crystal, symmetry, method, result
NiPd2Si3, R-3c, ML-r²SCAN, reflectivity (650 nm) 52.3 %
tetragonal calcium copper nickel germanide (Ca3Cu3NiGe15), "I4mm, no. 107", ML-r²SCAN, D(E_F) 0.323 per eV per atom
trigonal SrB12H12 (strontium closo-dodecaborate), "P31c, no. 159", ML-r²SCAN, largest effective e_31 of a substrate-clamped film 0.145 C/m2
tetragonal intermetallic MnRh3Ga2, "P4/mmm, no. 123", ML-r²SCAN, real part of the dielectric constant at a wavelength of 633 nm 2.5